Estimated by a model fitted to DFT

surrogate r²SCAN+rVV10 predicts that tetragonal dititanium nitride (110) deposited on orthorhombic AlInN₂ (110) [wurtzite (10-10)] (remark: this method failed a lab check: work of separation) has a W_sep of 3.05 J/m².
surrogate r²SCAN+rVV10 predicts that tetragonal Hf₃Ge₂ (100) deposited on trigonal GST (0001) (remark: this method failed a lab check: work of separation) has a W_sep of 2.03 J/m².
surrogate r²SCAN+rVV10 predicts that Fm-3m Li3Sb(111) on Fddd RuAl2(001) has a W_sep of 1.15 J/m².
surrogate r²SCAN+rVV10 predicts that cubic LuPd (110) deposited on tetragonal Mo₃B₂ (100) has a W_sep of 3.39 J/m².
surrogate r²SCAN+rVV10 gives P-3m1 Ni2In3(01-11) on Cmmm Ta5B6(010) a W_sep of 3.09 J/m².
surrogate r²SCAN+rVV10 predicts that tetragonal zinc germanium phosphide (101) deposited on rhombohedral cesium dichloroiodide (01-12) has a W_sep of 0.39 J/m².
surrogate r²SCAN+rVV10 gives tetragonal NbGa₃ (001) deposited on orthorhombic Sr₃P₄ (110) (remark: this method failed a lab check: work of separation) a W_sep of 1.28 J/m².
surrogate r²SCAN+rVV10 predicts that tetragonal diiron boride (211) deposited on orthorhombic tin sesquisulfide (001) (remark: this method failed a lab check: work of separation) has a W_sep of 1.42 J/m².
surrogate r²SCAN+rVV10 gives Pm-3n V3Si(110) on Pm-3m PrMg(111) a W_sep of 3.02 J/m².
surrogate r²SCAN+rVV10 predicts that Sc(0001) on CoSi2(110) (fluorite structure) (remark: this method has passed no lab check, and failed one on pairs that react) has a W_sep of 4.26 J/m².
surrogate r²SCAN+rVV10 predicts that monoclinic zinc metasilicate (100) deposited on rhombohedral molybdenum disulfide (0001) has a W_sep of 0.45 J/m².
surrogate r²SCAN+rVV10 predicts that hexagonal magnesium (10-10) deposited on hexagonal titanium aluminum carbide 312 (0001) has a W_sep of 2.82 J/m².
surrogate r²SCAN+rVV10 predicts that cubic sodium (110) deposited on cubic MgRh₂O₄ (110) (remark: this method failed a lab check: work of separation) has a W_sep of 2.67 J/m².
surrogate r²SCAN+rVV10 gives Ca(111) on Sr-ended SrHfO3(010) (orthorhombic perovskite structure) (remark: this method failed a lab check: a work of adhesion's change between two substrates) a W_sep of 1.01 J/m².
surrogate r²SCAN+rVV10 predicts that Li(110) on V2C(111) (ζ-Fe2N structure) (remark: this method has passed no lab check, and failed one on pairs that react) has a W_sep of 2.16 J/m².
surrogate r²SCAN+rVV10 predicts that hexagonal magnesium (0001) deposited on orthorhombic BiTi₈O₇ (010) has a W_sep of 1.11 J/m².